Estimated by a model fitted to DFT

Within ML-predicted r²SCAN+rVV10, the cubic RbF(100)/cubic CsCl(100) interface is found to have a work of interfacial separation of 0.3 J/m2.
Within ML-predicted r²SCAN+rVV10, K(110) in contact with Ru-terminated RuSi(111) (remark: this method has passed no lab check, and failed one on pairs that react) is found to have a work of separation (WoS) of 1.2 J/m2.
Within ML-predicted r²SCAN+rVV10, the cubic LaS(100)/tetragonal Sn(110) interface is found to have a work of interfacial separation of 1.3 J/m2.
Within ML-predicted r²SCAN+rVV10, the orthorhombic ScSi(010)/cubic Cs2PtCl6(111) interface (remark: this method failed a lab check: work of separation) is found to have a work of interfacial separation of 1.3 J/m2.